These calculated values have been blurred a little, so none is exact

approximate HSE06 gives Mg on In's site next to a vacancy of In in bixbyite In2O3 in Ia-3 (remark: the host may rearrange around Mg_In–v_In(+1)) a (+/0) charge transition level above the VBM of 0.46 eV. approximate HSE06 predicts that a S atom occupying an O lattice site neighboring the N interstitial in m-hafnium dioxide (remark: S_O–N_i(+6) may not be converged; S_O–N_i(+5) can rearrange into a lower defect; S_O–N_i(+5) may not be converged; S_O–N_i can rearrange into a lower defect; a level of S_O–N_i may be missing) has a (6+/5+) charge transition level above the VBM of 1.09 eV. approximate HSE06 gives a Ge atom occupying a La lattice site neighboring a Ge atom occupying a La lattice site in hexagonal lanthanum(III) oxide in P-3m1, #164 (remark: the host may rearrange around Ge_La–Ge_La(+3)) a (3+/2+) charge transition level above the VBM of 0.35 eV. approximate HSE06 predicts that Mg on C's site next to interstitial C in C in Fd-3m (remark: Mg_C–C_i(+2) has rearranged away from the named sites; Mg_C–C_i(+1) has rearranged away from the named sites) has a (2+/+) charge transition level above the VBM of 1.89 eV. approximate HSE06 gives an As atom occupying a Si lattice site neighboring a B atom occupying a C lattice site in 4H-carborundum in P63mc, #186 a (+/0) charge transition level above the VBM of 0.28 eV. approximate HSE06 gives a Ge atom occupying a Zr lattice site neighboring a Ge atom occupying a Zr lattice site in m-zirconium oxide a (+/0) charge transition level above the VBM of 0.89 eV. approximate HSE06 predicts that a Cd atom occupying a Ga lattice site neighboring a Ga-site vacancy in hexagonal gallium mononitride (remark: Cd_Ga–v_Ga(0) can rearrange into a lower defect; the host may rearrange around Cd_Ga–v_Ga(0); Cd_Ga–v_Ga can rearrange into a lower defect) has a (0/2−) charge transition level above the VBM of 1.33 eV. approximate HSE06 gives C on O's site next to In on Ga's site in β-Ga2O3 in C2/m (remark: the host may rearrange around C_O–In_Ga(+2)) a (3+/2+) charge transition level above the VBM of 1.79 eV. approximate HSE06 predicts that a N atom occupying an O lattice site neighboring an O-site vacancy in MgO (magnesium monoxide) in Fm-3m, #225 has a (+/0) charge transition level above the VBM of 3.2 eV. approximate HSE06 gives a N atom occupying an O lattice site neighboring an O-site vacancy in cubic yttrium(III) oxide in Ia-3, #206 a (4+/2+) charge transition level above the VBM of 1.83 eV. approximate HSE06 gives Be on In's site next to P on In's site in zinc-blende InP in F-43m a (0/−) charge transition level above the VBM of 1.39 eV. approximate HSE06 predicts that a Mg atom occupying a Hf lattice site neighboring a N atom occupying an O lattice site in ordered Hf0.5Zr0.5O2 in Pc, #7 (alloy with ordered site occupancy) (remark: the host may rearrange around Mg_Hf–N_O(0)) has a (2+/0) charge transition level above the VBM of 2.64 eV. approximate HSE06 predicts that Al at a substitutional site neighboring N at a substitutional site in diamond cubic elemental silicon in Fd-3m, #227 has a (0/−) charge transition level above the VBM of 1.29 eV. approximate HSE06 gives an Y atom occupying an Al lattice site neighboring a Zr atom occupying an Al lattice site in α-aluminium oxide (remark: some electrons of Y_Al–Zr_Al(-2) may be the host's own) a (−/2−) charge transition level above the VBM of 7.21 eV. approximate HSE06 gives Sn on Si's site next to interstitial O in alpha-quartz SiO2 in P3221 (remark: the host may rearrange around Sn_Si–O_i(-1)) a (0/−) charge transition level above the VBM of 3.8 eV. approximate HSE06 gives a Li atom occupying a Zn lattice site neighboring an In-site vacancy in InGaZnO4 (indium gallium zinc oxide) in P2/m, #10 (alloy with ordered site occupancy) (remark: the host may rearrange around Li_Zn–v_In(-1); Li_Zn–v_In can rearrange into a lower defect) a (−/3−) charge transition level above the VBM of 1.64 eV.